ML estimates for materials that may not exist (not simulated directly)

When the PbSnO$_3$/SrTiO$_3$ heterojunction, (001) orientation, at the in-plane lattice constant of PbSnO$_3$ is calculated with an ML model of a dielectric-dependent hybrid+SOC (remark: this method failed a lab check), the valence band offset (PbSnO$_3$ relative to SrTiO$_3$) is 0.23 eV.